Properties predicted by machine learning (not first-principles results)

Within ML-r2SCAN+rVV10, CuLaSe₃Sn (Pnma) is found to have a total magnetic moment per atom of 0.00 μ_B/atom.